Within ML-r²SCAN, Cs4Hf2OF12 (P1) is found to have a static k value of 7.2.